Estimated by a model fitted to DFT

When tetragonal SrGa$_{4}$(112) with a hexagonal Re(10$\bar{1}$0) overlayer is calculated with estimated r2SCAN+rVV10, the work of separation per unit area is 2.91 J/m^2.
We ran estimated r2SCAN+rVV10 on P-4m2 AlInP2(112) [zincblende (110)] on Pnma LaScO3(100) and found that its work of separation per unit area is 1.64 J/m^2.
We ran estimated r2SCAN+rVV10 on P63/mcm Ti5Si3(10-11) on I222 Ag2BaSnS4(100) (remark: this method failed a lab check: work of separation) and found that its work of separation per unit area is 2.42 J/m^2.
When the NiAl(110)/Li$_{2}$O(111) interface is calculated with estimated r2SCAN+rVV10 (remark: this method failed a lab check: a work of adhesion's change between two substrates), the interface separation energy is 0.62 J/m^2.
When Mg(0001) on B2O3(01−11) (trigonal boria structure) is calculated with estimated r2SCAN+rVV10 (remark: this method failed a lab check: a work of adhesion's change between two substrates), the interface separation energy is 0.32 J/m^2.
We ran estimated r2SCAN+rVV10 on trigonal CaMg$_{2}$Bi$_{2}$(0001) with a rhombohedral CaSnO$_{3}$(0001) overlayer and found that its work of separation per unit area is 1.11 J/m^2.
When cubic Sc$_{3}$InN(110) with a rhombohedral Y$_{2}$C(0001) overlayer is calculated with estimated r2SCAN+rVV10, the work of separation per unit area is 1.47 J/m^2.
When monoclinic SrBiO$_{3}$(010) with an orthorhombic NiSi(001) overlayer is calculated with estimated r2SCAN+rVV10 (remark: this method failed a lab check: work of separation), the work of separation per unit area is 3.24 J/m^2.
We ran estimated r2SCAN+rVV10 on P42/n Ag4SiO4(101) on P63/mmc BN(0001) and found that its work of separation per unit area is 0.51 J/m^2.
We ran estimated r2SCAN+rVV10 on cubic Cu(110) with a cubic TiTc(111) overlayer and found that its work of separation per unit area is 3.9 J/m^2.
When monoclinic ScNbO$_{4}$(110) with a hexagonal Pd$_{2}$Si(10$\bar{1}$0) overlayer is calculated with estimated r2SCAN+rVV10 (remark: this method failed a lab check: work of separation), the work of separation per unit area is 0.85 J/m^2.
When tetragonal Cu$_{2}$ZnGeSe$_{4}$(001) with a cubic VRh$_{3}$(100) overlayer is calculated with estimated r2SCAN+rVV10 (remark: this method failed a lab check: work of separation), the work of separation per unit area is 2.46 J/m^2.
When hexagonal InGaO$_{3}$(0001) with a cubic Li$_{2}$O(111) overlayer is calculated with estimated r2SCAN+rVV10, the work of separation per unit area is 0.75 J/m^2.
We ran estimated r2SCAN+rVV10 on the Bi(0001)/MoC(10$\bar{1}$0) interface (remark: this method has passed no lab check, and failed one on pairs that react) and found that its interface separation energy is 0.89 J/m^2.
When TiO$_{2}$(101) [I4$_{1}$/amd] with a tetragonal Zr$_{2}$Ni(101) overlayer is calculated with estimated r2SCAN+rVV10 (remark: this method failed a lab check: work of separation), the work of separation per unit area is 2.58 J/m^2.
We ran estimated r2SCAN+rVV10 on Pm-3m SrMg(110) on P4/mmm NbIr(110) and found that its work of separation per unit area is 2.41 J/m^2.
When the CsCl-type NdZn(100)/tetragonal Cu2ZnGeS4(001) interface is calculated with estimated r2SCAN+rVV10 (remark: this method failed a lab check: work of separation), the work of separation per unit area is 2.72 J/m^2.
We ran estimated r2SCAN+rVV10 on cubic PrHg(100) with a rhombohedral Zr$_{3}$O(10$\bar{1}$1) overlayer and found that its work of separation per unit area is 2.62 J/m^2.
We ran estimated r2SCAN+rVV10 on cubic ZnGa$_{2}$O$_{4}$(111) with a cubic PrMg$_{2}$(111) overlayer (remark: this method failed a lab check: work of separation) and found that its work of separation per unit area is 3.32 J/m^2.
When Fm-3m Li3Sb(111) on I4122 CdAs2(100) is calculated with estimated r2SCAN+rVV10, the work of separation per unit area is 1 J/m^2.
When 4H SiC(11-20) on Fm-3m LiH(100) is calculated with estimated r2SCAN+rVV10, the work of separation per unit area is 1.54 J/m^2.
When tetragonal KAgO(110) with a cubic BN(110) overlayer is calculated with estimated r2SCAN+rVV10, the work of separation per unit area is 0.53 J/m^2.
When cubic La$_{2}$Zr$_{2}$O$_{7}$(110) with a cubic NaI(110) overlayer is calculated with estimated r2SCAN+rVV10, the work of separation per unit area is 0.37 J/m^2.
We ran estimated r2SCAN+rVV10 on cubic Mg$_{3}$NF$_{3}$(100) with a hexagonal LaGa$_{2}$(10$\bar{1}$2) overlayer (remark: this method failed a lab check: work of separation) and found that its work of separation per unit area is 1.08 J/m^2.
We ran estimated r2SCAN+rVV10 on I4/mcm RbN3(112) on Fm-3m CrN(100) and found that its work of separation per unit area is 0.76 J/m^2.
We ran estimated r2SCAN+rVV10 on cubic Ni(100) with a cubic Nb$_{3}$Al$_{2}$C(110) overlayer and found that its work of separation per unit area is 4.35 J/m^2.
When tetragonal HfO$_{2}$(100) with an orthorhombic BeSiN$_{2}$(010) overlayer is calculated with estimated r2SCAN+rVV10, the work of separation per unit area is 1.99 J/m^2.
When hexagonal TaB$_{2}$(0001) with a hexagonal ZrB$_{2}$(10$\bar{1}$1) overlayer is calculated with estimated r2SCAN+rVV10, the work of separation per unit area is 4.51 J/m^2.
We ran estimated r2SCAN+rVV10 on hexagonal YSi$_{2}$(10$\bar{1}$1) with an orthorhombic NiB(110) overlayer and found that its work of separation per unit area is 3.05 J/m^2.
We ran estimated r2SCAN+rVV10 on Pm-3m TmIn3(111) on P63/mmc LiO(0001) (remark: this method failed a lab check: work of separation) and found that its work of separation per unit area is 3.74 J/m^2.
We ran estimated r2SCAN+rVV10 on P42/nmc Nb4O5(100) on P-62m Pd2Ge(10-10) and found that its work of separation per unit area is 3.2 J/m^2.
We ran estimated r2SCAN+rVV10 on tetragonal IrO$_{2}$(100) with a cubic LuRh$_{2}$(111) overlayer and found that its work of separation per unit area is 5.28 J/m^2.